β-Al1.25In0.25Ga0.5O3/β-Al1.5In0.25Ga0.25O3 heterojunction grown on β-Al0.5Ga1.5O3(010); an ML model of a dielectric-dependent hybrid+SOC (remark: this method failed a lab check); valence band offset (first layer relative to the second layer) 0.1 eV
BiScO3/PbTiO3 heterojunction grown on GdScO3(001); an ML model of a dielectric-dependent hybrid+SOC (remark: this method failed a lab check); valence band offset (first layer relative to the second layer) -0.2 eV
β-Al1.5Ga0.5O3/β-Ga2O3 on β-In0.25Ga1.75O3(010); an ML model of a dielectric-dependent hybrid+SOC (remark: this method failed a lab check); valence band offset (first layer relative to the second layer) -0.1 eV
SrHf0.75Ti0.25O3/KTaO3 on Sr0.5Pb0.5Hf0.5Sn0.5O3(001); an ML model of a dielectric-dependent hybrid+SOC (remark: this method failed a lab check); valence band offset (first layer relative to the second layer) -0.3 eV
K0.5Na0.5SbO3/K0.5Ag0.5Nb0.75Sb0.25O3 heterojunction grown on NdScO3(001); an ML model of a dielectric-dependent hybrid+SOC (remark: this method failed a lab check); valence band offset (first layer relative to the second layer) -0.5 eV
β-Ga2O3/β-Al1.5Ga0.5O3 on β-Ga2O3(001); an ML model of a dielectric-dependent hybrid+SOC (remark: this method failed a lab check); valence band offset (first layer relative to the second layer) 0.3 eV
K0.5Na0.5NbO3/Ba0.5Ca0.5HfO3 heterojunction grown on Sr0.5Pb0.5TiO3(001); an ML model of a dielectric-dependent hybrid+SOC (remark: this method failed a lab check); valence band offset (first layer relative to the second layer) 0.3 eV
Ba0.5Sr0.5Hf0.25Sn0.75O3/NaSbO3 heterojunction grown on LaYO3(001); an ML model of a dielectric-dependent hybrid+SOC (remark: this method failed a lab check); valence band offset (first layer relative to the second layer) -0.1 eV
PbSn0.5Ti0.5O3/Ba0.5Sr0.5TiO3 heterojunction grown on NaSbO3(001); an ML model of a dielectric-dependent hybrid+SOC (remark: this method failed a lab check); valence band offset (first layer relative to the second layer) 0.7 eV
β-(In0.125Ga0.875)2O3/β-Al1.25In0.5Ga0.25O3 heterojunction grown on β-AlIn0.25Ga0.75O3(001); an ML model of a dielectric-dependent hybrid+SOC (remark: this method failed a lab check); valence band offset (first layer relative to the second layer) 0.1 eV
Ca0.5Pb0.5HfO3/BaSnO3 heterojunction grown on La0.5Bi0.5GaO3(001); an ML model of a dielectric-dependent hybrid+SOC (remark: this method failed a lab check); valence band offset (first layer relative to the second layer) 1.9 eV
BaSnO3/BiInO3 heterojunction grown on LaInO3(001); an ML model of a dielectric-dependent hybrid+SOC (remark: this method failed a lab check); valence band offset (first layer relative to the second layer) -1.1 eV
KNbO3/Y0.5Bi0.5Al0.25Sc0.75O3 heterojunction grown on AgTa0.75Nb0.25O3(001); an ML model of a dielectric-dependent hybrid+SOC (remark: this method failed a lab check); valence band offset (first layer relative to the second layer) -1.0 eV
β-(Al0.625Ga0.375)2O3/β-Al0.5In0.25Ga1.25O3 heterojunction grown on β-Al0.25In0.25Ga1.5O3(010); an ML model of a dielectric-dependent hybrid+SOC (remark: this method failed a lab check); valence band offset (first layer relative to the second layer) -0.1 eV
β-(Al0.75Ga0.25)2O3/β-Al0.5In0.25Ga1.25O3 heterojunction grown on β-AlGaO3(010); an ML model of a dielectric-dependent hybrid+SOC (remark: this method failed a lab check); valence band offset (first layer relative to the second layer) -0.3 eV
Sr0.5Pb0.5Sn0.75Ti0.25O3/LaAl0.5Sc0.5O3 on Ba0.5Pb0.5GeO3(001); an ML model of a dielectric-dependent hybrid+SOC (remark: this method failed a lab check); valence band offset (first layer relative to the second layer) 0.8 eV
La0.5Bi0.5ScO3/Sr0.5Ca0.5HfO3 heterojunction grown on SrTiO3(001); an ML model of a dielectric-dependent hybrid+SOC (remark: this method failed a lab check); valence band offset (first layer relative to the second layer) 1.4 eV
β-Al0.5In0.5GaO3/β-(Al0.375Ga0.625)2O3 heterojunction grown on β-Ga2O3(−201); an ML model of a dielectric-dependent hybrid+SOC (remark: this method failed a lab check); valence band offset (first layer relative to the second layer) 0.5 eV
AgTa0.25Nb0.75O3/LaAl0.75Sc0.25O3 heterojunction grown on K0.5Na0.5Ta0.75Nb0.25O3(001); an ML model of a dielectric-dependent hybrid+SOC (remark: this method failed a lab check); valence band offset (first layer relative to the second layer) 0.8 eV
LaGa0.75Sc0.25O3/NaTa0.5Nb0.5O3 heterojunction grown on AgNbO3(001); an ML model of a dielectric-dependent hybrid+SOC (remark: this method failed a lab check); valence band offset (first layer relative to the second layer) 0.1 eV
SrZrO3/Sr0.5Pb0.5HfO3 heterojunction grown on LaScO3(001); an ML model of a dielectric-dependent hybrid+SOC (remark: this method failed a lab check); valence band offset (first layer relative to the second layer) -1.3 eV
PbTiO3/BiInO3 on PbZr0.75Ti0.25O3(001); an ML model of a dielectric-dependent hybrid+SOC (remark: this method failed a lab check); valence band offset (first layer relative to the second layer) 0.3 eV
β-Ga2O3/β-(Al0.625Ga0.375)2O3 heterojunction grown on β-Ga2O3(−201); an ML model of a dielectric-dependent hybrid+SOC (remark: this method failed a lab check); valence band offset (first layer relative to the second layer) 0.3 eV
K0.5Ag0.5NbO3/SrHfO3 heterojunction grown on NaTa0.25Nb0.75O3(001); an ML model of a dielectric-dependent hybrid+SOC (remark: this method failed a lab check); valence band offset (first layer relative to the second layer) 0.8 eV